Surrogate-model predictions for materials that may not exist (not calculations):

crystal  method  interface energy E_int [J m-2]
Ti3SiC2 deposited on Cd2SeTe(001)  ML-r²SCAN  -1.31
CoSi deposited on AlGaSb2(110)  ML-r²SCAN  1.46
TiC deposited on AlSb(110)  ML-r²SCAN  1.03
V2Ga5 deposited on AlAs(001)  ML-r²SCAN  1.17
LaOs2 deposited on GaAs(001)  ML-r²SCAN  -1.25
AuGa2 on InAlP2(001)  ML-r²SCAN  0.55
ScAg deposited on Ge(110)  ML-r²SCAN  -0.97
YGa6 deposited on AlGaN2(10-10)  ML-r²SCAN  0.93
MoAl5 on InGaAs2(001)  ML-r²SCAN  0.96
AuPb2 on CdS(000-1)  ML-r²SCAN  0.31
Mg3La deposited on Si(001)  ML-r²SCAN  0.00
FeGe deposited on AlN(000-1)  ML-r²SCAN  2.41